Ge4O3Se in No. 6 by ML-HSE06 hybrid DFT => estimated VBM–CBM gap 1.73 eV
CsRb2K3Cl6 in No. 12 by ML-r2SCAN+rVV10 => conduction-band effective mass 0.44 mₑ